{"formula": "antimonene monolayer supported on Pd (111)", "xc": "ML-r²SCAN+rVV10 with HSE06 band edges", "remark": "this method failed a lab check", "Schottky barrier height for electrons [eV]": 1.01}
{"formula": "BiOCl monolayer supported on Co (0001)", "xc": "ML-r²SCAN+rVV10 with HSE06 band edges", "remark": "this method failed a lab check", "Schottky barrier height for electrons [eV]": -0.31}
{"formula": "monolayer α-In2Se3 (octahedral In down) on Co(0001)", "xc": "ML-r²SCAN+rVV10 with HSE06 band edges", "remark": "this method failed a lab check", "Schottky barrier height for electrons [eV]": -0.31}
{"formula": "Bi2Te3 monolayer supported on Ru (0001)", "xc": "ML-r²SCAN+rVV10 with HSE06 band edges", "remark": "this method failed a lab check", "Schottky barrier height for electrons [eV]": -0.72}